{"compound": "NaTaO3–NaSbO3 heterointerface on PrScO3(001)", "method": "an ML model of a dielectric-dependent hybrid+SOC", "remark": "this method failed a lab check", "electron barrier from the first layer into the second [eV]": -1.63}
{"compound": "MnIn", "space_group": "P4/mmm, no. 123", "method": "ML-r2SCAN meta-GGA", "phonon-limited resistivity at 300 K [μΩ cm]": 23.5}